| Compound | Symmetry | Functional | Remark | Result |
|---|---|---|---|---|
| (001)-oriented Cd(C₅H₃N₆)₂·2H₂O surface | #14 | ML-r2SCAN+rVV10 | - | valence band maximum below the vacuum level 6.76 eV |
| amorphous Se₅₉Si₂₈S₁₃ | - | ML-r2SCAN+D3 | a learned potential made the glass | predicted Eg excluding tail states 2.37 eV |
| La₂Pd₂Pt₄Ga | #139 | ML-r2SCAN | - | predicted VBM–CBM gap 0.00 eV |
| amorphous As₄₁Se₃₂Sb₂₃S₄ | - | ML-r2SCAN with HSE06's shift | a learned potential made the glass; this method failed a lab check | predicted Tauc gap energy ET 1.01 eV |
| junction between β-In₀.₅Al₀.₅GaO₃ and β-Ga₂O₃, strained to β-Al₀.₅Ga₁.₅O₃ (010) | - | an ML model of a dielectric-dependent hybrid+SOC | this method failed a lab check | valence band offset ΔEv (positive if lower in β-Ga₂O₃) 0.27 eV |
| LaPd5 on H-terminated diamond(111) | - | ML-r2SCAN | - | interface energy E_int -0.22 J m⁻² |
| film of bcc W(110) on ZnSiN₂(100) | - | ML-r2SCAN+rVV10 with HSE06 band edges | this method failed a lab check | barrier height ΦBn 2.12 eV |
| Ti₂Be₃Ga | #194 | ML-r2SCAN | - | rigidity modulus 113 GPa |
| amorphous Al₂O₃-CaO-Ta₂O₅-HfO₂ (26.1 mol% Al₂O₃, 18.8 mol% Ta₂O₅ and 7.2 mol% HfO₂, balance CaO) | - | ML-r2SCAN+rVV10 | a learned potential made the glass | formation energy -3.26 eV/atom |
| amorphous Zn₀.₇₉In₀.₁₅Sn₀.₀₆O₁.₁₃₅ | - | ML-r2SCAN+rVV10 | a learned potential made the glass | density 5.93 g/cc |
| CsSb₂Se₄ | #2 | ML-r2SCAN+rVV10 | - | CBM effective mass 0.50 m_0 |
| In₂Te₂S | #44 | ML-r2SCAN | - | electronic dielectric permittivity εel (r2SCAN meta-GGA) 7.56 |